Estimates, from a fitted model

# ML-estimated enthalpy of formation ΔH_f [eV/atom]; ML-estimated average atomic volume [Å³]; ML-estimated melting temperature T_m [kelvin]
intermetallic OsIn3 [P42/mnm]: -0.09 22.4 1269
lithium hafnium fluoride Li4HfF8: -3.55 10.25 994
calcium phosphide CaP8: -0.35 20.3 1069
rubidium potassium oxide Rb1.8K0.2O: -1.20 25.2 867
KCa3Se3ClO12: -1.98 15.52 1194
Ca3OSe2: -2.56 21.9 2027
YbHO2: -2.79 10.54 1686
Ge3As2: -0.05 21.4 769
Fe11P8: -0.49 11.79 1439
Li2H2CrSe5: -0.58 21.1 693
Ca3Se4Zn [P4/mmm]: -1.87 24.9 1662
SbIO4: -0.98 15.42 966
MoCr2: 0.04 13.10 2273
TmZnB5O10 [Iba2]: -2.83 9.22 1426
Au5PbO7F3 [Cmc21]: -0.59 14.45 884
yttrium nitride Y7N10 [Aea2]: -1.46 14.24 1828